Machine-learning estimates, not calculations

compound  symmetry  system  functional  result
4H-SiC  P63mc  Al on Si's site next to Ba on C's site  ML-predicted HSE06  binding energy for E_F pinned at the valence band's top 1.54 eV
monoclinic HfO2  -  pair made of the vanadium interstitial and substitutional rhenium on the hafnium site  ML-HSE06 hybrid DFT  pair binding energy for Re_Hf′′ + vanadium_i′ → (Re_Hf-vanadium_i)′′′ (positive = bound) 1.07 eV